Crystal; Space group; Theory; Largest thickness-shear coupling k² [%]
CoSc2ThO6; R3; ML-r2SCAN+U and HSE06; 2.5